Estimates, from a fitted model

# ML-estimated elastic stiffness c_11 [gigapascals]
Zr2Ni0.62Fe0.38: 144
B2Co: 425
Dy2LuIn [Fm-3m, #225]: 76
Cs4PtS4: 33.0
Sr3Nd2Cr2MoO12: 251
KGaS2 (potassium gallium disulfide): 68
EuSb12N4: 95
SbF5 (antimony(V) fluoride): 34.5
RbNaWO4: 57
Ti(WO4)2: 151
K3GdI6: 22.7
Zr2Ag2Pb2Se7: 81
MgPtF6: 63
ReSn2: 213
Y20Ru11: 111
Mn1.944Zn0.486Fe0.47Ca0.12Al1.98Si3O12: 311